According to ML-r2SCAN, Rh8Ni7Cu8Co21 (No. 99) has a plasma frequency of 4.91 eV. At the ML-r2SCAN level, Na4PtPd3 (No. 71) shows a plasma frequency of 4.43 eV. At the ML-r2SCAN level, RhMoZr6 (No. 139) shows a plasma frequency of 3.77 eV. At the ML-r2SCAN level, Rh6Sn3Co2V5Zr4 (No. 156) shows a plasma frequency of 1.45 eV. At the ML-r2SCAN level, Ni2YAc2B2Si3 (No. 107) shows a plasma frequency of 3.07 eV. At the ML-r2SCAN level, Pt3Zn6Ti6Ba8 (No. 148) shows a plasma frequency of 1.36 eV. At the ML-r2SCAN level, Al14GaMg (No. 4) shows a plasma frequency of 8.79 eV. According to ML-r2SCAN, Pd3Ag3Zn2 (Pm) has a plasma frequency of 6.24 eV. At the ML-r2SCAN+rVV10 level, Bi2La3As (No. 164) shows a plasma frequency of 1.00 eV. At the ML-r2SCAN level, Al4Cu3RhSr2 (No. 115) shows a plasma frequency of 4.74 eV. According to ML-r2SCAN+rVV10, PtTa2Te5 (No. 63) has a plasma frequency of 1.03 eV. At the ML-r2SCAN level, GaZrV (No. 194) shows a plasma frequency of 2.22 eV.